Rough figures, taken from calculations and perturbed at random

## TiO2 (space group I41/amd), W migration by the interstitial mechanism, anatase, charge +4
approximate DFT-r2SCAN results
Em (3D): 1.66 eV

## hexagonal BN, diffusion of interstitial beryllium, +2 charge state
approximate DFT-r2SCAN results
barrier to migration along the (0 0 1) plane: 0.3 eV